Estimated by a model fitted to DFT

The Mn_i–V_Zn complex in monoclinic InGaZnO4 (indium gallium zinc oxide) (P2/m) (an ordered alloy) was studied in surrogate HSE (remark: shallow levels aren't counted), where its charge-state transition level (2+/3+) referenced to the VBM equals 0.42 eV.

Within surrogate HSE, the Fe_i–B_La complex in hexagonal La2O3 (remark: shallow levels aren't counted) is found to have a charge-state transition level (+/2+) referenced to the VBM of 2.71 eV.

Al on Mo's site next to P on S's site in 2H-MoS2 (P63/mmc) was studied in ML-predicted HSE (remark: shallow levels aren't counted), where its charge-state transition level (2-/-) referenced to the VBM equals 0.54 eV.

The Y_Si–Bi_Si complex in diamond cubic Si (Fd-3m) was studied in ML-predicted HSE (remark: shallow levels aren't counted), where its charge-state transition level (0/+) referenced to the VBM equals 0.23 eV.

Within ML-HSE, the Be_i–Fe_Cd complex in cubic CdTe (remark: shallow levels aren't counted) is found to have a charge-state transition level (0/2+) referenced to the VBM of 1.44 eV.

The Se_O–Cd_Sn complex in rutile SnO2 was studied in estimated HSE (remark: shallow levels aren't counted), where its charge-state transition level (4+/5+) referenced to the VBM equals 0.02 eV.

Within surrogate HSE, the N_i–Sn_Hf complex in monoclinic HfO2 (remark: shallow levels aren't counted) is found to have a charge-state transition level (5-/3-) referenced to the VBM of 5.12 eV.

The H_i–Nb_Zn complex in cubic ZnTe (zinc telluride) (F-43m) was studied in estimated HSE (remark: shallow levels aren't counted), where its charge-state transition level (0/2+) referenced to the VBM equals 0.7 eV.

Sn on Ge's site next to interstitial Cr in rutile GeO2 (P42/mnm) was studied in surrogate HSE (remark: shallow levels aren't counted), where its charge-state transition level (0/+) referenced to the VBM equals 3.31 eV.

Within estimated HSE, Si on Al's site next to Sr on Al's site in wurtzite AlN (P63mc) (remark: shallow levels aren't counted) is found to have a charge-state transition level (0/+) referenced to the VBM of 0.87 eV.

S on O's site next to Te on O's site in monoclinic ZrO2 (P21/c) was studied in estimated HSE (remark: shallow levels aren't counted), where its charge-state transition level (2-/0) referenced to the VBM equals 5.07 eV.

The Li_i–Al_Si complex in α-quartz SiO2 (P3221) was studied in ML-HSE (remark: shallow levels aren't counted), where its charge-state transition level (2-/0) referenced to the VBM equals 7.54 eV.

Within ML-estimated HSE, the Zn_Si–Al_Si complex in orthorhombic Si2N2O (Cmc21) (remark: shallow levels aren't counted) is found to have a charge-state transition level (2-/-) referenced to the VBM of 1.85 eV.

Within estimated HSE, Br incorporated on the As sublattice next to Lu incorporated on the Ga sublattice in zinc-blende gallium monoarsenide (#216) (remark: shallow levels aren't counted) is found to have a charge-state transition level (0/2+) referenced to the VBM of 0.99 eV.

Within ML-predicted HSE, interstitial Fe next to interstitial vanadium (V, which isn't a vacancy) in C (Fd-3m) (remark: shallow levels aren't counted) is found to have a charge-state transition level (-/0) referenced to the VBM of 4.84 eV.

Within surrogate HSE, C on Si's site next to N on O's site in ZrSiO4 (I41/amd) (remark: shallow levels aren't counted) is found to have a charge-state transition level (4+/5+) referenced to the VBM of 0.56 eV.

The Mg_Sc–C_Sc complex in cubic Sc2O3 was studied in estimated HSE (remark: shallow levels aren't counted), where its charge-state transition level (2-/0) referenced to the VBM equals 4.45 eV.

Within estimated HSE, Sn on W's site next to Zn on W's site in 2H-WS2 (P63/mmc) (remark: shallow levels aren't counted) is found to have a charge-state transition level (2-/-) referenced to the VBM of 0.64 eV.

Within ML-estimated HSE, Zn on In's site next to interstitial vanadium (V, which isn't a vacancy) in zinc-blende InP (F-43m) (remark: shallow levels aren't counted) is found to have a charge-state transition level (+/2+) referenced to the VBM of 0.74 eV.

Within ML-HSE, Mo on Zn's site next to a vacancy of O in wurtzite ZnO (P63mc) (remark: shallow levels aren't counted) is found to have a charge-state transition level (0/+) referenced to the VBM of 2.23 eV.

Within estimated HSE, the F_O–Cl_O complex in cubic MgO (magnesium oxide) (Fm-3m) (remark: shallow levels aren't counted) is found to have a charge-state transition level (0/2+) referenced to the VBM of 6.15 eV.

Within surrogate HSE, the O_C–F_C complex in 4H-SiC (P63mc) (remark: shallow levels aren't counted) is found to have a charge-state transition level (0/+) referenced to the VBM of 2.64 eV.

The Si_N–Ca_B complex in h-BN was studied in ML-HSE (remark: shallow levels aren't counted), where its charge-state transition level (0/+) referenced to the VBM equals 2.66 eV.

The Sn_Si–Ga_Si complex in beta-Si3N4 was studied in ML-HSE (remark: shallow levels aren't counted), where its charge-state transition level (-/0) referenced to the VBM equals 0.64 eV.

Within ML-estimated HSE, the N_i–Ge_Ti complex in antiferrodistortive SrTiO3 (remark: shallow levels aren't counted) is found to have a charge-state transition level (-/0) referenced to the VBM of 2.2 eV.

The N_O–In_Be complex in α-BeO was studied in ML-predicted HSE (remark: shallow levels aren't counted), where its charge-state transition level (0/+) referenced to the VBM equals 1.67 eV.

The Mn_i–S_O complex in sapphire (Al2O3) was studied in surrogate HSE (remark: shallow levels aren't counted), where its charge-state transition level (3+/4+) referenced to the VBM equals 0.82 eV.

Within estimated HSE, As on In's site next to Li on In's site in bixbyite In2O3 (Ia-3) (remark: shallow levels aren't counted) is found to have a charge-state transition level (+/2+) referenced to the VBM of 0.53 eV.

Within ML-HSE, the Sr_Ga–Ge_Ga complex in monoclinic Ga2O3 (remark: shallow levels aren't counted) is found to have a charge-state transition level (0/+) referenced to the VBM of 0.63 eV.

Within estimated HSE, the H_i–I_N complex in wurtzite GaN (remark: shallow levels aren't counted) is found to have a charge-state transition level (+/3+) referenced to the VBM of 1.6 eV.

Within ML-estimated HSE, F on Se's site next to Hf on Zn's site in zinc-blende ZnSe (F-43m) (remark: shallow levels aren't counted) is found to have a charge-state transition level (+/3+) referenced to the VBM of 1.24 eV.

Ga on Sb's site next to Sn on Ga's site in zinc-blende GaSb (F-43m) was studied in estimated HSE (remark: shallow levels aren't counted), where its charge-state transition level (-/0) referenced to the VBM equals 0.04 eV.